trigonal Mo18RuS35 (P3m1, trigonal) by ML-vdW-DF3-opt2 → predicted band gap 0.05 eV
Ge2OSe (P21/m), (102) surface by ML-r2SCAN meta-GGA → γ_surf 0.19 J/m^2
tetragonal CaKSb (P4/nmm, tetragonal), calcium vacancy (V_Ca) by ML-r2SCAN+rVV10 with HSE06 band edges (remark: further charges may be stable) → (0/−) acceptor level above the valence band 0.60 eV
YNb3O9 (P-6m2), (10-10) surface by ML-DFT (PBEsol) → E_vac − E_VBM 7.39 eV
non-crystalline Si0.884N0.116:H (14 at.% H, density 2.137 g/cm³) by ML-r2SCAN meta-GGA (remark: a learned potential made the glass) → ε(0) 13.8
trigonal GaFeCaGe2 (P3m1, trigonal) by ML-r2SCAN meta-GGA → modulus of rigidity (G) 31.7 GPa
orthorhombic YAlO3 (110) covered by hcp Er (0001) by ML-r2SCAN+rVV10 with HSE06 band edges (remark: this method failed a lab check; 4f levels left out) → electron barrier height 2.49 eV
hexagonal PrBr3 (10-10)/tetragonal AlInP2 (001) [zincblende (100)] heterostructure, fit 4 by ML-r2SCAN+rVV10 with HSE06 band edges (remark: 4f levels left out) → VBO (PrBr3 relative to AlInP2) -2.58 eV
non-crystalline W21.1Zr5.3O73.7 by ML-r2SCAN+rVV10 (remark: a learned potential made the glass) → Young's modulus 42.9 GPa
orthorhombic CuAg2Ge4 (Cmcm, orthorhombic) by ML-r2SCAN meta-GGA → bulk resistivity at room temperature 26.6 μΩ cm
BaCuAu2N2 (P-3m1) by ML-r2SCAN+rVV10 → modulus of rigidity (G) 28.3 GPa
monoclinic SnSeO3 (P21/c, monoclinic) by ML-r2SCAN+U → bulk modulus B 20.8 GPa